Approximate values from a learned model

Crystal  Space group  Functional  Estimated bandgap energy [eV]
Cr1 Cs1 H6 Na2  Fm-3m  ML-hybrid DFT (HSE06)  4.55